Estimated by a model fitted to DFT

When C substituting for Hf immediately neighbouring Na occupying one Hf site in polar orthorhombic HfO2 is calculated with estimated HSE06, the defect-pair binding energy for C_Hf(0) + Na_Hf(-3) → C_Hf–Na_Hf(-3) is 1.03 eV.
When La substituting for Ga and a single La atom replacing Ga on neighbouring sites in wurtzite GaN in P63mc is calculated with estimated HSE06, the complex binding energy, La_Ga(0) + La_Ga(+1) → La_Ga–La_Ga(+1) is 0.09 eV.
When As on Ga's site next to Sr on Ga's site in zinc-blende GaAs is calculated with estimated HSE06, the binding energy (positive if they attract) (As_Ga(+2) + Sr_Ga(-1) → As_Ga–Sr_Ga(+1)) is 0.82 eV.
When a fluorine atom occupying an oxygen site paired with tantalum on the aluminum site in θ-Al2O3 is calculated with surrogate HSE06, the pair binding energy at total charge -2 is 1.73 eV.